# Learned estimates of DFT results for real and hypothetical materials (not calculations)

| formula | space group | method | refr. index |
|---|---|---|---|
| Sb2TeS2 | R-3m, No. 166 | ML-HSE06+D3, of the electrons alone, at long wavelengths | 4.45 |
| Sr6B2Pt3S4O12 | P3, No. 143 | ML-HSE06 hybrid DFT | 2.00 |
| Mg6In5Ag5Hg4S20 | P6_3/m, No. 176 | ML-r2SCAN meta-GGA | 2.45 |
| Ca2BiTaO6 | I4_1/amd, No. 141 | ML-HSE06, of the electrons alone, at long wavelengths | 1.96 |
| Rb2K3TcO6 | C2/m, No. 12 | ML-HSE06 hybrid DFT | 1.86 |
| Ca2LaVO6 | Cmc2_1, No. 36 | ML-r2SCAN meta-GGA | 1.90 |
| Ba3(VO4)2 | P-3, No. 147 | ML-r2SCAN, of the electrons alone, at long wavelengths | 1.87 |
| Fe4B6O13 | I-42m, No. 121 | ML-PBEsol+U | 1.89 |
| LaYSb2Se6 | Pmn2_1, No. 31 | ML-HSE06 hybrid DFT | 3.34 |
| Sr2DyMoO6 | P2_1/c, No. 14 | ML-HSE06 hybrid DFT | 2.11 |
| ZnSnAsP | I212121 | ML-r2SCAN and r2SCAN+rVV10 | 3.45 |
| TiNbIrO6 | C2/m | ML-r2SCAN meta-GGA | 2.95 |
| Ca2HfTiGe2O10 | P-1, No. 2 | ML-r2SCAN meta-GGA | 1.97 |
| Ca6PN5 | P6_3/mcm, No. 193 | ML-r2SCAN meta-GGA | 2.36 |
| Sr2ErNbO6 | P2_1/c, No. 14 | ML-HSE06 hybrid DFT | 2.00 |
| Ba4ErRu3O12 | Cm, No. 8 | ML-r2SCAN, of the electrons alone, at long wavelengths | 2.69 |
| CdLaFeCrO6 | Pc, No. 7 | ML-HSE06 hybrid DFT | 2.46 |
| W3TeS5 | P321, No. 150 | ML-r2SCAN and r2SCAN+rVV10 | 3.39 |
| Sr7Pa4HfF44 | P1, No. 1 | ML-r2SCANh, of the electrons alone, at long wavelengths | 1.530 |
| AgMg2InS4 | I-42m, No. 121 | ML-r2SCAN meta-GGA | 2.20 |
| Pb4SiS6 | Cc, No. 9 | ML-r2SCAN meta-GGA | 2.79 |
| Li2TiMoI3Br3O2 | P-1, No. 2 | ML-r2SCANh, of the electrons alone, at long wavelengths | 2.19 |
| Cu2MgTiS4 | I-42m, No. 121 | ML-HSE06 hybrid DFT | 2.66 |
| La4Ga2O9 | P6_3, No. 173 | ML-r2SCAN and HSE06 | 1.92 |
| Ta2V4O9 | P3c1, No. 158 | ML-r2SCAN meta-GGA | 2.77 |
| KHoAl6SnBi2Te9 | Pbcn, No. 60 | ML-r2SCAN and r2SCAN+rVV10 | 3.03 |
| Sb2O5 | C2/c | ML-HSE06 hybrid DFT | 2.05 |
| ZnCrGe4S8 | C2, No. 5 | ML-r2SCAN and HSE06 | 2.57 |
| LiTlS2 | Pna2_1, No. 33 | ML-r2SCANh, of the electrons alone, at long wavelengths | 2.30 |
| AgC4As3 | Ima2 | ML-r2SCAN and r2SCAN+rVV10 | 2.65 |
| Be4ZnHg3Se8 | I2_12_12_1, No. 24 | ML-HSE06 hybrid DFT | 2.64 |
| C12H24Br2CaCl6O7 | C2, No. 5 | ML-r2SCAN and r2SCAN+rVV10 | 1.591 |